# Machine-learning estimates for known or invented materials

Li2SrThF8 in I-4, #82
functional: ML-r2SCAN shifted to the HSE06 gap
Abbe number: 101

Sc4Ni2RuGa in R-3m, #166
functional: ML-r2SCAN
C44: 52.5 GPa

HfNiGe2 in P4/nmm, #129
functional: ML-r2SCAN
imaginary part of the interband dielectric function at 1.5 eV: 26.4

HfTa3P2 in I4mm, #107
functional: ML-r2SCAN
cohesive energy including spin-orbit coupling: 6.80 eV per atom

PtTe2 in contact with Ge(111)
functional: ML-r2SCAN with HSE06 band edges
remark: this method failed a lab check
p-type barrier height: 0.06 eV

CdGeAsP in Cc, #9
functional: ML-r2SCAN+rVV10
K: 69 GPa

Ca2PdZn4Si3 in P-4m2, #115
functional: ML-r2SCAN
maximum plasma frequency: 4.76 eV

MgZr4InC2 in P-6m2
functional: ML-r2SCAN
position of the lowest plasmon resonance: 14.6 eV